Estimates for ideal, clean interfaces

When α-BaCu2S2(100) with an orthorhombic Ta3N5(001) overlayer is calculated with ML-predicted r²SCAN+rVV10, the work of separation is 2.1 J/m².
When spinel MgIn2S4(100) with a cubic LaRu2(100) overlayer is calculated with ML-predicted r²SCAN+rVV10 (remark: this method failed a lab check: work of separation), the work of separation is 2.8 J/m².
When the GeO2(110) (rutile structure)–Mg(0001) interface is calculated with ML-predicted r²SCAN+rVV10 (remark: this method failed a lab check: a work of adhesion's change between two substrates), the work of separation is 1.7 J/m².
When cubic NiAl(110) with a B2 HoRh(100) overlayer is calculated with ML-predicted r²SCAN+rVV10, the work of separation is 3.6 J/m².
When orthorhombic MgB4(001) with a cubic HoTl(111) overlayer is calculated with ML-predicted r²SCAN+rVV10 (remark: this method failed a lab check: work of separation), the work of separation is 2.5 J/m².
When orthorhombic SrSn(010) with a bcc Cs(110) overlayer is calculated with ML-predicted r²SCAN+rVV10, the work of separation is 0.3 J/m².
When Pnnm FeP2(101) on F-43m BP(100) is calculated with ML-predicted r²SCAN+rVV10, the work of separation is 2.6 J/m².
We ran ML-predicted r²SCAN+rVV10 on hexagonal CdS(10-10) with a cubic CdTe(100) overlayer and found that its work of separation is 0.5 J/m².
When hexagonal Sc2O2S(0001) with a monoclinic As2Te3(001) overlayer is calculated with ML-predicted r²SCAN+rVV10, the work of separation is 0.3 J/m².
When cubic Ag2O(100) with a cubic ZrB12(100) overlayer is calculated with ML-predicted r²SCAN+rVV10 (remark: this method failed a lab check: work of separation), the work of separation is 2.9 J/m².
We ran ML-predicted r²SCAN+rVV10 on orthorhombic Cu2SnTe3(010) with a cubic NiAl(110) overlayer and found that its work of separation is 1.3 J/m².
We ran ML-predicted r²SCAN+rVV10 on cubic K2PtCl6(100) with a NaCl-type HoN(100) overlayer and found that its work of separation is 0.4 J/m².
We ran ML-predicted r²SCAN+rVV10 on trigonal Ni2In3(01-11) with an orthorhombic Nb2B3(010) overlayer and found that its work of separation is 3 J/m².
When tetragonal ZnF2(110) with a hexagonal WN(10-10) overlayer is calculated with ML-predicted r²SCAN+rVV10 (remark: this method failed a lab check: work of separation), the work of separation is 0.9 J/m².
When the WB(112) (α-MoB type)–Pb(111) interface is calculated with ML-predicted r²SCAN+rVV10 (remark: this method has passed no lab check, and failed one on pairs that react), the work of separation is 1.6 J/m².
When hexagonal Be(10-11) with a hexagonal Ti(10-10) overlayer is calculated with ML-predicted r²SCAN+rVV10, the work of separation is 3.8 J/m².